Estimates, from a fitted model

Columns: ML-estimated atomic volume [Å³]; ML-estimated Debye temperature [kelvin]; ML-estimated highest optical mode frequency [cm⁻¹]
Fe2TeAu3 = 17.85 158 190
H8AuC2O2BrN4 = 11.23 214 3500
Sr9Al6F2 = 30.1 258 270
KAl6H4O2Cl6 = 20.3 257 1600
Al1.69Ga0.31O3 = 8.86 894 810
KAlS2O6 = 13.76 400 1100
LuPt [#221] = 19.72 213 110
Rb2TlSb3 = 39.1 138 170
As3P3Pb2I24O7 = 35.4 113 780
CrNi2Ag2O10C2 = 11.30 346 1500
RbLu2Ag3Se5 = 25.1 191 200
Mn2V3O10F5 = 12.20 391 990
CK5O3S3Tl = 24.2 203 1300
Eu2MgO7Ti2 = 12.16 506 680
LiTlAs2O7 = 12.91 325 960
Na3SCl = 22.7 340 260